ML estimates for known or invented materials (not calculations):

formula & space group & theory & remark & predicted E$_g$ [eV] \\
\hline
HoTe$_2$AuSeS$_2$ & P2$_1$ & ML-hybrid DFT (HSE06) & 4f levels left out & 0.71 \\